At the ML-r2SCAN+rVV10 level, C2H2F3NO (P2_12_12_1) shows a hole mass of 17 mₑ.
According to ML-r2SCAN, a (001)-oriented ScAsO4 surface (I4_1/a) (from the bulk band edges) has an E_vac − E_VBM of 8.2 eV.
According to ML-r2SCAN, a (20-21)-oriented Y2Cr3Si2Pd2C3 surface (P-6m2) has a surface energy per unit area of 1.7 J m⁻².
At the ML-r2SCAN level, amorphous Fe71Hf16Zr13 (remark: a learned potential made the glass) shows a formation energy E_f of 0.0 eV atom⁻¹.